Surrogate-model predictions

## alpha-quartz SiO2 [P3221], K_i–V_O center
ML-HSE06 results
remark: shallow levels aren't counted
(0/1-) thermodynamic transition level above the valence band edge: 6.39 eV

## HfO2 [Pca21], interstitial Li next to interstitial O
surrogate HSE06 results
remark: shallow levels aren't counted
(2+/1+) thermodynamic transition level above the valence band edge: 0.59 eV

## c-Si, Ni_i–Cu_i center
ML-HSE06 results
remark: shallow levels aren't counted
(1+/0) thermodynamic transition level above the valence band edge: 0.97 eV

## theta-Al2O3 [C2/m], Na_Al–Na_Al center
ML-HSE06 results
remark: shallow levels aren't counted
(1+/0) thermodynamic transition level above the valence band edge: 0.28 eV

## wurtzite ZnO [P63mc], P on O's site next to a vacancy of Zn
ML-estimated HSE06 results
remark: shallow levels aren't counted
(2+/1+) thermodynamic transition level above the valence band edge: 1.16 eV

## rutile GeO2 [P42/mnm], Zr_Ge–La_Ge center
surrogate HSE06 results
remark: shallow levels aren't counted
(0/1-) thermodynamic transition level above the valence band edge: 0.92 eV

## 4H-SiC, Na_i–Co_i center
estimated HSE06 results
remark: shallow levels aren't counted
(1+/0) thermodynamic transition level above the valence band edge: 2.53 eV

## β-Si3N4, Zr_Si–Al_Si center
ML-predicted HSE06 results
remark: shallow levels aren't counted
(0/1-) thermodynamic transition level above the valence band edge: 0.69 eV